- La3CoGaSe7 (P63, No. 173), at 300 K: ML-r2SCAN meta-GGA median relaxation time of heat-carrying phonons 9.8 ps
- Y7Ta2Ni2S3 (Amm2, No. 38): ML-r2SCAN+rVV10 interband ε2 at 1.25 eV 23.1
- LaBi3Ti3O12 (Pc, No. 7): ML-r2SCAN meta-GGA θD 406 K
- Tl4InGe2Se5 (P-3m1): ML-vdW-DF-cx magnetic moment 0.000 μB per atom
- IrGe(101) deposited on Pd2B(010): ML-r2SCAN+rVV10 work function of IrGe minus that of Pd2B 0.36 eV
- spinel Ni2GeO4, at 300 K: ML-r2SCAN+U percentage contribution of four-phonon processes to the scattering of heat-carrying phonons 2.98
- film of hexagonal Si3N4(11-20) on Li3As(0001): ML-r2SCAN+rVV10 with HSE06 band edges conduction band discontinuity ΔEc (positive if higher in Si3N4) 2.90 eV
- In4Cu3Ge8Ir3Rh6 (Pmmm, No. 47): ML-r2SCAN meta-GGA interband ε2 at 0.5 eV 55
- ZnP2(001) deposited on InGaAs2(100) [zincblende (110)]: ML-r2SCAN+rVV10 shortest interatomic distance across the interface 2.41 angstrom
- AgCdAlTe3 (I-42d, No. 122): ML-r2SCAN+rVV10 vibrational Helmholtz free energy at 1000 K -502 meV/atom
- C24H26Fe (P-1, No. 2): ML-r2SCAN+rVV10 shifted to the HSE06 gap double refraction for 589 nm light 0.157
- interface between Sc(0001) and C40-structured TaSi2(11−21): ML-r2SCAN+rVV10 (remark: this method failed a lab check) contact angle θ 0 degrees
- Ti36GeTe35 (P-6m2, No. 187): ML-r2SCAN+rVV10 ħω_p (max) 1.78 eV
- Cs2NaCo(CN)6 (110) (Fm-3m, No. 225): ML-r2SCAN meta-GGA E − E_VBM of occupied surface states 0.501 eV
- Al3GaSbAs3 (P-421c, No. 114): ML-r2SCAN+rVV10 shifted to the HSE06 gap index of refraction at 589 nm for light polarized perpendicular to the c-axis 3.44
- La3Ga5HfO14 (P321, No. 150): ML-r2SCAN meta-GGA maximum energy harvesting figure of merit 1.33 GPa